* AlCrMn2 (Fm-3m): ML-r²SCAN estimated E_g 0.00 eV
* amorphous Hf74Si21Ni5 oxide: ML-r²SCAN+rVV10 (remark: a learned potential made the glass) Young's modulus of elasticity 127 GPa
* β-(AlxGa1−x)2O3 (x = 0.375)/β-(AlxGa1−x)2O3 (x = 0.75) heterojunction, pseudomorphic on β-Al1.25In0.5Ga0.25O3(001): an ML model of a dielectric-dependent hybrid + spin-orbit coupling (remark: this method failed a lab check) valence band lineup (β-Al0.75Ga1.25O3 measured from β-Al1.5Ga0.5O3) 0.24 eV
* amorphous 52.6ZnO–14.3In2O3–20.6TiO2–12.6HfO2 (mol%): ML-r²SCAN+rVV10 (remark: a learned potential made the glass) E_form -2.30 eV/atom
* Fe34Co38Al11Zr17 amorphous alloy: ML-r²SCAN (remark: a learned potential made the glass) E_form -0.07 eV/atom
* InxGa1−xAs (x = 0.875)/AlAs1−xSbx (x = 0.5) heterojunction, pseudomorphic on InP(001): ML-HSE06 + spin-orbit coupling (remark: this method failed a lab check) conduction band lineup (AlAs0.5Sb0.5 measured from In0.875Ga0.125As) 1.05 eV
* Zn2CdCl6 (P-31m), (0001) facet: ML-r²SCAN+rVV10 γ_surf 0.12 J/m²
* amorphous Hf55Nb28Ti17 oxide: ML-r²SCAN with HSE06's shift (remark: a learned potential made the glass; this method failed a lab check) estimated Tauc bandgap E_g 4.24 eV
* GaPdPtSr2As3 (P3m1): ML-r²SCAN rigidity modulus 30.5 GPa
* Fe3SiAs (Pm-3m), (100) facet: ML-RPBE nitrogen adsorption energy calculated with the RPBE functional 0.03 eV
* Rh7Sn6Cu7 (R-3m), (01-12) facet: ML-r²SCAN γ_surf 1.35 J/m²
* ordered Be2CdTe0.75S2.25 (P21/c): an ML model of an optimally tuned hybrid with spin-orbit coupling estimated E_g 3.29 eV
* Ca6TaSi7Ag4 (R3): ML-r²SCAN intraband plasma frequency 2.01 eV
* TiCr2/H-terminated diamond(110) metal-semiconductor junction: ML-r²SCAN with HSE06 band edges (remark: this method failed a lab check) n-type Schottky barrier height 4.61 eV
* ordered Cs0.25Rb1.75GeCl6 (P212121): ML-r²SCAN and r²SCAN+rVV10 ion-clamped dielectric constant 2.63
* Pu3YO8 (R-3m): ML-HSE06 estimated E_g 0.14 eV
* MoAlZr2P2N2 (I4mm): ML-r²SCAN+rVV10 rigidity modulus 111 GPa
* SnHfO4 (P21/c), (11-1) facet: ML-r²SCAN VBM depth below vacuum 7.56 eV
* H in Cu at 800 K: ML-r²SCAN grain-boundary segregation free energy ΔG_seg -0.20 eV
* Ba4SiTe2 (Cc), neutral Te vacancy defect, Te-rich chemical potentials: ML-r²SCAN+rVV10 formation enthalpy 4.43 eV
* Cu2SrSe2 (Pnma), Sr-site Y: ML-r²SCAN with HSE06 band edges (remark: further charges may be stable) charge-state transition level (+1/0) referenced to the VBM 1.61 eV
* IrCo4Nb (F-43m): ML-r²SCAN electrical resistivity at 300 K 42.3 μΩ-cm
* In0.5625Al0.4375As0.1875P0.8125/In0.375Al0.625As0.75P0.25 heterojunction, pseudomorphic on In0.375Al0.625As(001): ML-HSE06 + spin-orbit coupling (remark: this method failed a lab check) valence band lineup (In0.5625Al0.4375As0.1875P0.8125 measured from In0.375Al0.625As0.75P0.25) -0.15 eV
* Ni67P21Al8B4 amorphous alloy: ML-r²SCAN (remark: a learned potential made the glass) density 7.31 g/cm³
* Sr0.5Pb0.5Zr0.5Hf0.5O3/BaHfxSn1−xO3 (x = 0.75) heterojunction, pseudomorphic on SrTiO3(001): an ML model of a dielectric-dependent hybrid + spin-orbit coupling (remark: this method failed a lab check) conduction band lineup (BaHf0.75Sn0.25O3 measured from Sr0.5Pb0.5Zr0.5Hf0.5O3) 0.95 eV
* P63/mmc vanadium phosphide (10-10) on top of Pnnm iron diarsenide (101): ML-r²SCAN+rVV10 (remark: this method failed a lab check) W_sep 2.28 J/m²
* SrTaCu2As3 (P1), Se on As's site, in the growth that favours it most: ML-r²SCAN+rVV10 with HSE06 band edges (remark: further charges may be stable) defect formation enthalpy with the Fermi energy at midgap 1.40 eV
* amorphous 80SiO2–16BaO–4ZrO2 (mol%): ML-r²SCAN with HSE06's shift (remark: a learned potential made the glass; this method failed a lab check) estimated Tauc bandgap E_g 6.10 eV
* Rh2Ni3O6 (C2/m): ML-r²SCAN+U rigidity modulus 81 GPa
* Ta8Sr24O43 (P1): ML-HSE06 estimated E_g 1.22 eV
* Fe12NiGe2Ir (R-3m): ML-r²SCAN formation energy per atom -0.06 eV/atom
* AlMgTeHSe3 (Pm), (001) facet, from the bulk band edges: ML-HSE06 VBM depth below vacuum 5.64 eV